Task: estimate the ML-DFT-r2SCAN result for a film of CrOs on amorphous HfO₂ (remark: a learned potential made the glass).
Answer: W_sep (unrelaxed) 2.88 J m-2